# Estimates from a network trained on simulations for real and hypothetical materials (not calculations)

Crystal	Space group	System	Method	Ionization potential [eV]
HGe2	P6222	(10-10) surface, from the bulk band edges	ML-r²SCAN	4.63
I2O5 (iodine(V) oxide)	P2_1/c, monoclinic	(110) slab, from the bulk band edges	ML-HSE	7.99
WAsO4F	C2/c, monoclinic	(110) slab, from the bulk band edges	ML-HSE	8.96
NaReO4 (sodium rhenate(VII))	P-1, triclinic	(01-1) slab, from the bulk band edges	ML-HSE	8.79
ZrLuO4	P2/c, monoclinic	(010) slab, from the bulk band edges	ML-HSE	8.37
MgAl6NiAsC3S6	P212121	(011) surface, from the bulk band edges	ML-HSE	5.89
In2Zn5Pb3O11	F-43m, cubic	(100) slab, from the bulk band edges	ML-r²SCAN	5.33
ReRb3O5	Cmc2_1, orthorhombic	(100) slab, from the bulk band edges	ML-r²SCAN	3.82
Zr2HfMg3N6	C2/m, monoclinic	(512) slab, from the bulk band edges	ML-HSE	4.74
LiRhS2	R-3m	(10-14) surface, from the bulk band edges	ML-HSE	5.65
GeWSiN4	R3m, rhombohedral	(10-11) slab, from the bulk band edges	ML-r²SCAN	5.25
GaAgTeSe	Cc, monoclinic	(010) slab, from the bulk band edges	ML-r²SCAN+rVV10	5.31